Surrogate-model predictions

At the ML-estimated r²SCAN+rVV10 level, Bi$_{4}$Se$_{3}$(0001) on Sn$_{2}$S$_{3}$(001) (remark: this method failed a lab check: work of separation) shows a W$_{sep}$ of 0.29 J/m².

According to ML-estimated r²SCAN+rVV10, P63/mmc Hf3Al3C5(0001) on P4/mbm V3B2(201) has a W$_{sep}$ of 3.37 J/m².

According to ML-estimated r²SCAN+rVV10, Nb$_{3}$Ge(110) on CaTi$_{2}$O$_{4}$(001) has a W$_{sep}$ of 2.33 J/m².

According to ML-estimated r²SCAN+rVV10, CuAu(101) on NdCd(110) has a W$_{sep}$ of 2.56 J/m².

At the ML-estimated r²SCAN+rVV10 level, YZn(100) on TaMoN(001) shows a W$_{sep}$ of 2.46 J/m².

According to ML-estimated r²SCAN+rVV10, Sr$_{2}$Ge(001) on AlN(10$\bar{1}$0) has a W$_{sep}$ of 1.34 J/m².

According to ML-estimated r²SCAN+rVV10, I4/mmm WSi2(101) on R-3m BaNiF6(11-20) (remark: this method failed a lab check: work of separation) has a W$_{sep}$ of 2.6 J/m².

According to ML-estimated r²SCAN+rVV10, Bi(0001) on AlP(111)A (remark: this method failed a lab check: work of separation) has a W$_{sep}$ of 0.68 J/m².